* trigonal LiGaSiF₆ (space group P312, #149), substitutional nitrogen impurity at the silicon site: ML-r2SCAN with HSE06 band edges (remark: further charges may be stable) transition level ε(−1/0) measured from the VBM 2.37 eV
* orthorhombic Nb₅V₂In₄Si₃ (space group C222, #21): ML-r2SCAN αV/3 at 300 K 8.6 ×10⁻⁶ K⁻¹
* orthorhombic Sc₂Ta₃Zn₂N₄ (space group Pmmn, #59), (110) surface plane: an ML model of the study of adsorption in HSE06+D4 (starting from r2SCAN's structures) H adsorption energy (HSE06+D4) -1.13 eV
* triclinic C₁₃H₁₇N₅OS₂Zn (space group P1̄, #2): ML-r2SCAN+rVV10 estimated band-gap energy 3.19 eV
* Y3TiAu4ClO11 (space group I4/mcm): ML-r2SCAN (remark: without LO-TO splitting) top zone-centre optical mode 757 cm-1
* monolayer MoS2 on As(0001): ML-r2SCAN+rVV10 with HSE06 band edges (remark: this method failed a lab check) n-type SBH 0.28 eV
* orthorhombic TaNiAs (space group Pnma, #62): ML-r2SCAN compression modulus 213 GPa
* monoclinic Be₈Sb₃S₄ (space group C2/m, #12): ML-r2SCAN ρ(300 K) 37.9 micro-ohm cm
* rhombohedral Bi₃Nb₃TeO₁₄ (space group R3, #146): ML-r2SCAN effective mass of electrons 1.97 m₀
* BiPb–a-Al₂O₃ interface, interfacial oxygen 2 nm⁻²: ML-r2SCAN (remark: a learned potential made the glass; this method failed a lab check) EWF 4.64 eV
* Ag2MgBr4 (space group P41212): ML-r2SCAN high-frequency dielectric constant ε∞ (r2SCAN) 3.76
* Pb4PdF10 (space group R-3m): ML-r2SCAN formation energy -2.36 eV/atom
* cubic Na₃SbO₃ (space group I4̄3m, #217), substitutional chlorine impurity at the oxygen site: ML-HSE06 (remark: further charges may be stable) transition level ε(−1/0) measured from the VBM 2.95 eV
* trigonal Ca₃V₂Ga₃P₃Rh₇ (space group P3, #143): ML-r2SCAN shear elastic modulus 55 GPa
* orthorhombic CdSiH₂O₄ (space group Amm2, #38): ML-r2SCAN+rVV10 compression modulus 82 GPa
* KLiF2 (space group I4/mcm): ML-r2SCAN estimated band-gap energy 7.64 eV
* arsenic(0001) (R3̄m)/gallium borate (101̄4) (R3̄c): ML-r2SCAN+rVV10 with HSE06 band edges (remark: this method failed a lab check) n-type SBH 1.59 eV
* monoclinic ZrTi₂Ga₆Ni₃O₁₈ (space group Pc, #7): ML-r2SCAN+U, with HSE06's ε∞ ε(0) 18.9
* trigonal ZrMnSb₂ (space group P3̄m1, #164): ML-r2SCAN+rVV10 shear elastic modulus 43.1 GPa
* hexagonal K₁₈SbP₅ (space group P6̄m2, #187): ML-r2SCAN+rVV10 estimated band-gap energy 0.41 eV
* cubic Pt₃In₃Hf₄ (space group Im3̄m, #229), (321) surface plane: ML-r2SCAN specific surface energy 1.56 J/m^2
* Mn2TiV3(BiO4)6 (space group P1): ML-HSE06 estimated band-gap energy 1.53 eV
* tetragonal K₁₅Ta₃Sb₂Te₂₀ (space group P4/nmm, #129): ML-r2SCAN+rVV10 compression modulus 15.4 GPa
* amorphous Al47As45Ti8 oxide: ML-r2SCAN (remark: a learned potential made the glass) ΔEf -2.59 eV/atom
* tetragonal AgBe₂InS₄ (space group I4̄, #82): ML-HSE06 estimated band-gap energy 2.94 eV
* a-Ga₂O₃–ZnO (52.7 mol% Ga₂O₃, 47.3 mol% ZnO): ML-r2SCAN+rVV10 (remark: a learned potential made the glass) mass per unit volume 5.26 g/cm³
* amorphous Ge35Sn13S52: ML-r2SCAN+rVV10 (remark: a learned potential made the glass) energy of formation -0.24 eV/atom
* orthorhombic Nb₄Ga₂N (space group Pbam, #55), (041) surface plane: ML-r2SCAN specific surface energy 2.25 J/m^2
* Si6Ni2Sb3P6Au (space group Imm2): ML-r2SCAN intraband plasma frequency 1.90 eV
* ScPd₂Ga/CdZnTe₂(001) metal-semiconductor junction: ML-r2SCAN with HSE06 band edges (remark: this method failed a lab check) n-type SBH 0.47 eV
* AlGaSb (Al fraction 0.625)/zinc telluride, strained to ZnTe (001): ML-HSE06 + SOC (remark: this method failed a lab check) conduction band offset (second layer relative to the first layer) 0.14 eV
* amorphous Ti60Nb31Bi9 oxide: ML-r2SCAN (remark: a learned potential made the glass) dielectric constant κ (static) 30.0